Surrogate-model predictions

wurtzite GaN, As on N's site next to interstitial F / surrogate HSE06 / E_B (neutral): 0.71 eV